{"compound": "amorphous HfAsSb (atomic ratio Hf:As:Sb = 46:21:33)", "method": "ML-r2SCAN+rVV10", "remark": "a learned potential made the glass", "mean bond length ⟨d⟩ [Å]": 2.850}
{"compound": "BaMo3S4", "space_group": "P-1, triclinic", "system": "(010) facet", "method": "ML-r²SCAN", "predicted electronic band gap of the surface [eV]": 0.91}